Estimates from a network trained on simulations for known or invented materials.

Compound; Symmetry; Case; Method; Result
Mo2Hf3TiC2; R3m; -; ML-r²SCAN; total density of states (TDOS) at E_F 0.484 per eV per atom
SrSn2As2(0001) [R-3m] grown on HfCu3(112) [I4/mmm]; -; -; ML-r2SCAN+rVV10; d_min (film–substrate) 2.54 Å
lanthanum copper silicide LaCu3Si; P4/nmm, #129; -; ML-r²SCAN; elastic stiffness C33 140 GPa
BaSb2SnO6; R3m, #160; -; ML-r2SCANh, of the electrons alone, at long wavelengths; refractive index (RI) 1.94
barium indium telluride BaIn2Te4; I4/m, #87; -; ML-r2SCAN + spin-orbit coupling; spin-splitting coefficient α_VB 0.0000 eV Å
Ba3GeO5; R3m; -; ML-r²SCAN; ab-plane hole mass 3.8 m_0
intermetallic Ca4Ni7Sn8Pt; C2/m, #12; -; ML-r2SCAN+rVV10; reflectivity (633 nm) 57.1 %
yttrium titanium gallium nitride Y3Ti3Ga2N8; Pm-3m, #221; -; ML-r²SCAN; cohesive energy per atom 5.76 eV/atom
intermetallic WNiSc; F-43m, #216; -; ML-r²SCAN; specific heat at constant volume at 298 K 0.243 J/g·K
intermetallic ScTa4Ru5; P4/mmm, #123; -; ML-r²SCAN; reflectivity (650 nm) 46.9 %
silver magnesium gallium fluoride Ag2MgGaF7; Cmcm, #63; -; ML-r2SCAN+rVV10; predicted slope of E_g versus the natural logarithm of volume 1.12 eV
Zr3Sc3TiFe9Ir12; P4/nmm, #129; -; ML-r²SCAN; shear sound velocity 2.70 km/s
yttrium hafnium nitride Y7Hf2N9; P-1, #2; -; ML-r²SCAN; volume-normalised absorption cross-section of a small spherical particle in water over 700–1350 nm 31.0 μm²/μm³
zirconium molybdenum oxide ZrMo6O20; C2/m, #12; for T = 300 K; ML-r2SCAN+U; frequency below which phonons contribute 50% of κ_L 56.0 cm-1
intermetallic TaPtZn; Pnma, #62; -; ML-r²SCAN; worst-axis resistivity scaling figure of merit ρ_0 × λ 30.7 ×10⁻¹⁶ Ω m²
strontium magnesium tin sulfide Sr2MgSnS5; Cmc2_1, #36; -; ML-r²SCAN; largest shear component of the piezoelectric strain tensor 19.1 pC/N